Approximate values: calculated results with some random noise added.

The short answer is that the approximate r2SCAN binding energy (positive if they attract) (Cl_C(0) + N_C(+1) → Cl_C–N_C(+1)) for the (Cl_C–N_C) defect complex in 4H-SiC is 0.43 eV.
The approximate r2SCAN functional places the segregation energy (from the interior of Ge) for substitutional S on the Ge site at the GaAs/Ge(001) interface (1.55×10¹⁴ cm⁻²) at -0.63 eV.
System: vacancy-mediated tantalum diffusion on the gold sublattice in fcc Au; functional: approximate r2SCAN; solute-vacancy binding energy (positive if they attract): about 0.1 eV.
The value we adopt for the approximate HSE06 binding energy (positive if they attract) (between neutral defects) of the (Ga_Al–Zr_Al) defect complex in wurtzite AlN (#186) is about -0.48 eV.
